Neural-network predictions for possibly hypothetical materials (not first-principles results)

Compound & Space group & System & Functional & Remark & Result \\
\hline
Zr2InGa & P4/mmm & (102) surface & ML-r²SCAN & - & work function φ 4.05 eV \\
Ta in Al at 750 K & - & - & ML-r²SCAN & - & GB segregation free energy -0.31 eV \\
amorphous Al₁₇.₉Y₁₁.₁Si₉.₂O₆₁.₈ & - & - & ML-r²SCAN with HSE06's shift & a learned potential made the glass; this method failed a lab check & estimated band gap energy by the Tauc method 6.13 eV \\
NiPdO₃ & P1̄ & - & ML-r²SCAN+U & - & bulk modulus B_0 187 GPa \\
amorphous iron-cobalt-boron-phosphorus (62 at.% Fe, 17 at.% Co, 8 at.% B and 13 at.% P) & - & - & ML-r²SCAN & a learned potential made the glass; the modulus is about 15% above a fully relaxed glass's & Young's modulus 154 GPa \\
K₂SrZn₂Te₄ & C2/m & - & ML-HSE06 & - & estimated band gap 2.09 eV \\
BaTaHgOF₉ & P2₁ & - & ML-r²SCAN & - & hole eff. mass 24.6 m₀ \\
NiAl (110)–1L GeSe interface & - & - & ML-r²SCAN+rVV10 with HSE06 band edges & this method failed a lab check & electron barrier height 1.04 eV \\
CaZr on amorphous SiO2 & - & - & ML-r²SCAN & a learned potential made the glass & W_sep (unrelaxed) 2.83 J m⁻² \\
(0 0 1) Zr₂MoN₂ surface & P4/nmm & - & ML-r²SCAN & - & work function φ 2.00 eV \\
La₂MgScSiN₅ & P1̄ & neutral nitrogen monovacancy, μ_N at the N-rich limit & ML-r²SCAN+rVV10 & - & formation energy 3.46 eV \\
LaGd₃ZrGa₄Pd₄ & F4̄3m & - & ML-r²SCAN & - & bulk modulus B_0 92 GPa \\
Ca₄Na₃Zn₂P₅ & P6₃/mmc & - & ML-r²SCAN & - & hole eff. mass 0.45 m₀ \\
Sc & P6₃/mmc & dilute Mg dopant & ML-r²SCAN & - & enthalpy of solution from the pure element 0.01 eV \\
CoSi₂ (111)–1L ZrS₂ interface & - & - & ML-r²SCAN+rVV10 with HSE06 band edges & this method failed a lab check & electron barrier height 0.40 eV \\
PdSe₂ (001) [Pbca]/Li₂Se (111) [Fm3̄m] heterostructure, fit 4 & - & - & ML-r²SCAN+rVV10 with HSE06 band edges & - & valence-band edge of PdSe₂ above that of Li₂Se 0.19 eV \\